Estimates, from a fitted model

Columns: ML-estimated band gap energy [electron volts]; ML-estimated Debye temperature [K]; ML-estimated tensile modulus [GPa]
Rb4Bi2ZnCl12 (R-3m) 3.2 165 23.4
Fe1.7Cr0.3O3 1.9 581 207
FeHgMo3S8 0.68 283 89
Ge0.3O3SrTi0.7 3.2 533 252
La2Se0.08S2.92 2.8 292 86
Y4Ti2S3O7 2.1 450 160
RbBe1.7Ca0.3BO3F2 8.2 454 86
NaCd4Sb3 0.33 138 24.4
Ba3As3ClO10 4.9 308 70
Lu6Re0.15W0.85O12 (R-3, #148) 2.9 380 196
Co2.28Fe0.72Sn2Se2 0.23 305 137
Ga2MgSiSe6 2.8 236 53
Rb2ZrAg2Te4 (C222, #21) 1.7 137 25.7
ScBiP2Se6 (P-1, #2) 1.1 180 37.7
PH8CNO3 6.7 357 25.3
Ca2ScSbS6 1.6 309 65
Cs3RbMnCl6 5.3 163 22.0
MnP2 0.38 709 305
Al0.05Fe1.95O3 2.2 584 215
HCoPO4 4.5 497 99
Ba5CaSi2W2O16 3.8 341 112
KLaSiSe4 2.9 187 32.8
LiH3(SiO3)2 7.6 509 62
KAlSe2 3.5 191 26.3